Surrogate-model predictions for materials that may not exist (not calculations):

compound	functional	remark	φBn [eV]
La4Rh3/AlN(0001) interface	ML-r2SCAN with HSE06 band edges	this method failed a lab check	2.40